- a-YSiOx (Y:Si = 74:26): ML-r2SCAN+rVV10 (remark: a learned potential made the glass) density (d) 4.60 g/cm³
- Ta–Co–B metallic glass (54 at.% Ta, 11 at.% Co and 35 at.% B): ML-r2SCAN (remark: a learned potential made the glass) density (d) 13.86 g/cm³
- amorphous Hf69Ti18La13 oxide: ML-r2SCAN+rVV10 (remark: a learned potential made the glass) density (d) 8.11 g/cm³
- a-SnZrGeInOx (Sn:Zr:Ge:In = 50:28:12:10): ML-r2SCAN+rVV10 (remark: a learned potential made the glass) density (d) 6.03 g/cm³
- a-AlSiHfOx (Al:Si:Hf = 66:25:9): ML-r2SCAN+rVV10 (remark: a learned potential made the glass) density (d) 3.61 g/cm³
- a-TiGeGaOx (Ti:Ge:Ga = 43:33:24): ML-r2SCAN+rVV10 (remark: a learned potential made the glass) density (d) 4.19 g/cm³
- a-Ni–Fe–Ca–Te (51 at.% Ni, 20 at.% Fe, 8 at.% Ca and 21 at.% Te): ML-r2SCAN (remark: a learned potential made the glass) density (d) 7.10 g/cm³
- amorphous Ta34Nb34Ti24Hf8 oxide: ML-r2SCAN+rVV10 (remark: a learned potential made the glass) density (d) 5.76 g/cm³
- amorphous Nb62Zr31Ge7 oxide: ML-r2SCAN+rVV10 (remark: a learned potential made the glass) density (d) 4.66 g/cm³
- a-Si-Y-O-N (cation ratio Si:Y = 91:9, N/(N+O) = 0.2): ML-r2SCAN+rVV10 (remark: a learned potential made the glass) density (d) 2.70 g/cm³
- a-BSiCaOx (B:Si:Ca = 65:25:10): ML-r2SCAN+rVV10 (remark: a learned potential made the glass) density (d) 2.14 g/cm³
- a-SnSi (atomic ratio Sn:Si = 25:75): ML-r2SCAN+rVV10 (remark: a learned potential made the glass) density (d) 4.25 g/cm³
- Co–Fe–W metallic glass (46 at.% Co, 44 at.% Fe and 10 at.% W): ML-r2SCAN (remark: a learned potential made the glass) density (d) 9.79 g/cm³
- amorphous Zr60La40 oxynitride with 72% N: ML-r2SCAN+rVV10 (remark: a learned potential made the glass) density (d) 5.79 g/cm³
- a-TiNbLaOx (Ti:Nb:La = 55:23:22): ML-r2SCAN+rVV10 (remark: a learned potential made the glass) density (d) 4.76 g/cm³
- a-ZnZrSiOx (Zn:Zr:Si = 59:24:17): ML-r2SCAN+rVV10 (remark: a learned potential made the glass) density (d) 4.93 g/cm³
- a-HfAlZrOx (Hf:Al:Zr = 52:44:4): ML-r2SCAN+rVV10 (remark: a learned potential made the glass) density (d) 7.07 g/cm³
- amorphous Ti48Hf30La22 oxide: ML-r2SCAN+rVV10 (remark: a learned potential made the glass) density (d) 6.21 g/cm³
- NaY metallic glass (atomic ratio Na:Y = 90:10): ML-r2SCAN+rVV10 (remark: a learned potential made the glass) density (d) 2.53 g/cm³
- Zr–Co–B metallic glass (71 at.% Zr, 15 at.% Co and 14 at.% B): ML-r2SCAN (remark: a learned potential made the glass) density (d) 6.66 g/cm³
- a-TiAlOx (Ti:Al = 77:23): ML-r2SCAN+rVV10 (remark: a learned potential made the glass) density (d) 3.78 g/cm³
- a-ZnInHfGaOx (Zn:In:Hf:Ga = 67:21:9:3): ML-r2SCAN+rVV10 (remark: a learned potential made the glass) density (d) 6.39 g/cm³
- a-GeMgZrOx (Ge:Mg:Zr = 80:16:4): ML-r2SCAN+rVV10 (remark: a learned potential made the glass) density (d) 4.00 g/cm³
- amorphous Hf66Mg34 oxide: ML-r2SCAN+rVV10 (remark: a learned potential made the glass) density (d) 7.95 g/cm³
- a-ZnInWOx (Zn:In:W = 45:32:23): ML-r2SCAN+rVV10 (remark: a learned potential made the glass) density (d) 6.51 g/cm³
- a-TaNbLaOx (Ta:Nb:La = 56:25:19): ML-r2SCAN+rVV10 (remark: a learned potential made the glass) density (d) 6.61 g/cm³
- Ta–Fe metallic glass (87 at.% Ta and 13 at.% Fe): ML-r2SCAN (remark: a learned potential made the glass) density (d) 15.61 g/cm³
- amorphous Ge78Si17Ni5 oxide: ML-r2SCAN+rVV10 (remark: a learned potential made the glass) density (d) 3.43 g/cm³
- amorphous N80Zr20 oxynitride with 35% N: ML-r2SCAN+rVV10 (remark: a learned potential made the glass) density (d) 3.67 g/cm³
- Fe–Al–Ta metallic glass (54 at.% Fe, 29 at.% Al and 17 at.% Ta): ML-r2SCAN (remark: a learned potential made the glass) density (d) 8.34 g/cm³
- amorphous Zr46Si35P19 oxide: ML-r2SCAN+rVV10 (remark: a learned potential made the glass) density (d) 3.61 g/cm³
- amorphous W55Sb45 oxynitride with 15% N: ML-r2SCAN+rVV10 (remark: a learned potential made the glass) density (d) 6.09 g/cm³